Neural-network predictions (not first-principles results).

ML-DFT (r2SCAN) gives paired Pd-on-In and In-on-Pd antisites in Ti-Pd-In compound TiPd<sub>3</sub>In<sub>12</sub> in P4/mmm, No. 123 (charge: 0) an antisite pair formation energy (nearby sites) of 0.65 eV.
ML-DFT (r2SCAN) predicts that paired Y-on-Ge and Ge-on-Y antisites in Y<sub>3</sub>Co<sub>3</sub>Si<sub>3</sub>Ge<sub>2</sub> in Pnma, No. 62 (charge: 0) has an antisite pair formation energy (nearby sites) of 3.30 eV.
ML-DFT (r2SCAN) predicts that Hf and Ga on each other's sites in Co2HfGa in I-42m (charge: 0) has an antisite pair formation energy (nearby sites) of 2.04 eV.
ML-DFT (r2SCAN) gives Zn and Zr on each other's sites in Zr5Zn4 in P63/mcm (charge: 0) an antisite pair formation energy (nearby sites) of 1.21 eV.